# Properties predicted by machine learning for materials that may not exist (not first-principles results)

At the ML-r²SCAN level, a-Hf₂₄.₃Sr₁₆.₉O₄₅.₉N₁₃ (remark: a learned potential made the glass) shows a static relative permittivity εr of 16.3.

At the ML-r²SCAN level, amorphous Zr89Ca11 oxynitride with 5% N (remark: a learned potential made the glass) shows a static relative permittivity εr of 23.3.

According to ML-r²SCAN, a-Bi-Ge-Ca-O (cation ratio Bi:Ge:Ca = 44:32:24) (remark: a learned potential made the glass) has a static relative permittivity εr of 16.7.

At the ML-r²SCAN level, amorphous Si95Al5 oxynitride with 23% N (remark: a learned potential made the glass) shows a static relative permittivity εr of 4.90.